Se46Sb38Ga16 glass by ML-r2SCAN+rVV10 (remark: a learned potential made the glass) -> density 5.31 g/cm3
Te86W10Sb4 glass by ML-r2SCAN+rVV10 (remark: a learned potential made the glass) -> density 5.93 g/cm3
P20Se80 glass by ML-r2SCAN+rVV10 (remark: a learned potential made the glass) -> density 3.90 g/cm3
SiO2-Al2O3-MgO-P2O5 glass (molar ratio 72.1:14:11.6:2.3) by ML-r2SCAN+rVV10 (remark: a learned potential made the glass) -> density 2.44 g/cm3
HfO2-ZrO2-Al2O3-Y2O3 glass (molar ratio 41.7:39.3:17.3:1.8) by ML-r2SCAN+rVV10 (remark: a learned potential made the glass) -> density 6.48 g/cm3
La2O3-HfO2-Lu2O3 glass (molar ratio 52:40:8) by ML-r2SCAN+rVV10 (remark: a learned potential made the glass) -> density 7.23 g/cm3
Co34Ta26P22Si18 glass by ML-DFT-r2SCAN (remark: a learned potential made the glass) -> density 9.94 g/cm3
amorphous Ga70Co30 oxynitride with 12% N by ML-r2SCAN+rVV10 (remark: a learned potential made the glass) -> density 5.27 g/cm3